Formula, Symmetry, Theory, Elastic stiffness C33 [GPa]
X1-Y2SiO5, -, ML-r²SCAN, 220
Ag2Y2ZrS6, P-31m, ML-r²SCAN, 85
Rh5IrSe8, P2/m, ML-r²SCAN, 199
Rb2Pt5S6, P2_1/c, ML-r²SCAN, 64
Cd7B4S13, C2/c, ML-r²SCAN+rVV10, 83
Ag4AuCl5, P4mm, ML-r²SCAN, 45
MgMnBa(MoO4)3, Cc, ML-PBEsol+U, 85
LaMgTe2Se2, Cmmm, ML-r²SCAN, 98
Sr8Ca3Bi23S28, I-4, ML-r²SCAN+rVV10, 74
HfTi2N3, Cmmm, ML-r²SCAN, 523
Sc3Zr3OsSb2, P-62m, ML-r²SCAN, 139
YCoGe, P4_2/mmc, ML-r²SCAN, 148
Cu2ZrSe2S, C2/m, ML-r²SCAN, 86
Al6NiIn2, P-6m2, ML-r²SCAN, 115
Sc6Ru5Ge, Cmmm, ML-r²SCAN, 222
Y2NiRhB2N2, P-4m2, ML-r²SCAN, 363
Al6Zn2Fe4CuAg21, I4/mmm, ML-r²SCAN, 139
EuAs2O6, P4/mmm, ML-r²SCAN, 282
NiMn(SO4)2, R-3, ML-r²SCAN+U, 115
Pr2Zn, P-62m, ML-r²SCAN, 60
YRh2Ge, P6_3/mmc, ML-r²SCAN, 219
Na2CuBi3Ir3O18, P-31c, ML-r²SCAN, 91
NiTa4Se8, P6_3/mmc, ML-r²SCAN, 113
Eu2InGe2, P4/mbm, ML-r²SCAN, 101
Ta2As, P4/nmm, ML-r²SCAN, 132
Al3Ga2Sn3, Immm, ML-r²SCAN, 74
BaTi2O5, Cmcm, ML-r²SCAN+U, 215
KLi7Mg2Al4O12, Pnnm, ML-r²SCAN, 194
Ba3CaSb2O9, P-3m1, ML-r²SCAN+U, 245
KDy2Br7, Pnma, ML-r²SCAN+rVV10, 33
CsErCl4, P2/c, ML-r²SCAN+rVV10, 31
BaSrNiIr, R3m, ML-r²SCAN+rVV10, 34